Estimates, from a fitted model

Columns: ML-estimated thermionic work function [eV]; ML-estimated enthalpy of formation [eV/atom]
La0.09Ca0.91B6 = 2.84 -0.44
PdBa = 2.40 -0.58
Lu₂B [P6₃/mmc] = 3.24 -0.40
Ba₂In [Pnma] = 2.28 -0.39
Mg14Ge19 = 4.07 -0.16
RhAlO3 = 5.60 -2.16
Pr0.7Nd0.3 [P63/mmc] = 3.00 -0.07
SrNiSF = 3.86 -2.24
LuZn₂ = 3.84 -0.42
Ni₄Sb₁.₀₅Si₁₀.₉₅ = 4.92 -0.24
Al₀.₃₆Sc₀.₆₄N = 3.69 -1.92
La₀.₇₅Ca₂.₂₅Mn₂O₇ = 4.66 -2.84
IrS (iridium monosulfide) = 5.43 -0.36
SeH₅O₂SnCl₃ = 5.08 -0.91
Rb₂AgBiBr₁.₁F₄.₉ [Fm3̄m] = 5.09 -2.16
Lu2C = 3.15 -0.55
La₀.₅₁Sr₀.₄₉B₆ = 2.63 -0.47
TlTe2I5 = 4.90 -0.25